Surrogate-model predictions (not simulated directly):

We ran ML-r2SCAN on a (0001)-oriented RbTi3N4 surface in R-3m and found that its adsorption energy E_ads of H at the r2SCAN level is -0.18 eV.
When a (110)-oriented MoRh4Pt2 surface in P1 is calculated with an ML model of the study of adsorption in HSE06+D4 (starting from r2SCAN's structures), the HSE06-D4 adsorption energy of CO is -2.37 eV.
We ran ML-RPBE on a (10-10)-oriented MnCuGa surface in P63/mmc and found that its Cl adsorption energy (RPBE) is -1.01 eV.
When a (010)-oriented Cs2Ce2Te5 surface in Cmce is calculated with ML-RPBE, the H adsorption energy (RPBE) is 0.40 eV.
When a (0001)-oriented MgZrHgB3 surface in P-3m1 is calculated with an ML model of the study of adsorption in HSE06+D4 (starting from r2SCAN's structures), the E_ads(H) from HSE06+D4 is 0.10 eV.
When the (211) surface of KBaTaNb4O9 in Immm is calculated with ML-r2SCAN, the adsorption energy E_ads of H at the r2SCAN level is -0.95 eV.
When a (111)-oriented VCrGe2 surface in C2/m is calculated with ML-RPBE, the O adsorption energy (RPBE) is -0.70 eV.
When the (110) surface of LaPdGa3 in I4mm is calculated with ML-RPBE, the N adsorption energy (RPBE) is -0.37 eV.
We ran ML-RPBE on a (110)-oriented Ni5Co4 surface in I4/mmm and found that its RPBE-calculated adsorption energy E_ads for OOH is 3.18 eV.
We ran ML-RPBE on a (010)-oriented La2Ni2Bi surface in Cmmm and found that its RPBE-calculated adsorption energy E_ads for OH is -1.08 eV.
We ran ML-RPBE on a (131)-oriented NiRu2Pt12 surface in Cmmm and found that its N adsorption energy (RPBE) is -0.21 eV.
We ran an ML model of the study of adsorption in HSE06 (starting from r2SCAN+rVV10's structures) on the (11-21) surface of VMnP in P-62m and found that its ΔE_S* (HSE06) is -2.50 eV.
When the (211) surface of Sr3AgO4 in Pm-3m is calculated with an ML model of the study of adsorption in HSE06 (starting from r2SCAN's structures), the E_ads of CO (HSE06) is -1.04 eV.
When a (211)-oriented SrYAl3O7 surface in Immm is calculated with ML-RPBE, the RPBE-calculated adsorption energy E_ads for CO is -0.67 eV.
When a (001)-oriented Tm3Ru2 surface in I4/mmm is calculated with an ML model of the study of adsorption in HSE06 (starting from r2SCAN's structures), the ΔE_H* (HSE06) is -0.77 eV.
When a (0001)-oriented Ir2Ag surface in P-3m1 is calculated with ML-r2SCAN, the adsorption energy E_ads of F at the r2SCAN level is 0.10 eV.
When a (100)-oriented Ni6Pd8In surface in Fmmm is calculated with an ML model of the study of adsorption in HSE06+D4 (starting from r2SCAN's structures), the E_ads(Cl) from HSE06+D4 is -1.38 eV.
When a (100)-oriented Zn2CdCSe2S2 surface in C2 is calculated with an ML model of the study of adsorption in HSE06 (starting from r2SCAN's structures), the E_ads of OH (HSE06) is 1.20 eV.
We ran ML-r2SCAN on a (10-12)-oriented Sc5MgPd3 surface in P63/mcm and found that its adsorption energy E_ads of F at the r2SCAN level is -3.28 eV.
When a (111)-oriented ordered ZrSi6.5Sn1.5Ni3 surface in Fd-3m is calculated with ML-RPBE, the RPBE-calculated adsorption energy E_ads for COOH is -0.70 eV.
When a (010)-oriented Ra3MgTi2N8 surface in Cmmm is calculated with ML-r2SCAN, the adsorption energy E_ads of H at the r2SCAN level is -0.38 eV.
We ran ML-RPBE on a (001)-oriented Ni5SiBi surface in I4/mmm and found that its O adsorption energy (RPBE) is 1.88 eV.
We ran ML-r2SCAN on a (10-11)-oriented Li2CaPt3 surface in P6/mmm and found that its adsorption energy E_ads of H at the r2SCAN level is -0.76 eV.
When a (100)-oriented BeB2 surface in Pbcn is calculated with ML-RPBE, the RPBE-calculated adsorption energy E_ads for OH is -0.92 eV.
When a (001)-oriented V3N surface in Cmmm is calculated with ML-RPBE, the N adsorption energy (RPBE) is -2.43 eV.
When a (010)-oriented Zr2AlGe surface in Amm2 is calculated with an ML model of the study of adsorption in HSE06 (starting from r2SCAN+rVV10's structures), the E_ads of CO (HSE06) is -2.06 eV.
We ran ML-RPBE on a (010)-oriented Hf6Nb9Pd5C5 surface in P-1 and found that its RPBE-calculated adsorption energy E_ads for COOH is -1.98 eV.
We ran ML-RPBE on the (100) surface of CoGe in Pnma and found that its RPBE-calculated adsorption energy E_ads for CO is -1.73 eV.
When a (101)-oriented ordered Cs0.25K0.75La3VS8 surface in C2 is calculated with an ML model of the study of adsorption in HSE06+D4 (starting from r2SCAN+rVV10's structures), the E_ads(O) from HSE06+D4 is 0.44 eV.
We ran ML-RPBE on a (001)-oriented RhVO4 surface in P21212 and found that its RPBE-calculated adsorption energy E_ads for CH3 is 0.07 eV.
When a (10-10)-oriented Na2GeO3 surface in P31 is calculated with an ML model of the study of adsorption in HSE06 (starting from r2SCAN's structures), the ΔE_H* (HSE06) is 0.23 eV.
When a (001)-oriented ZrCoZn2 surface in Pmmn is calculated with an ML model of the study of adsorption in HSE06+D4 (starting from r2SCAN's structures), the E_ads(N) from HSE06+D4 is -1.31 eV.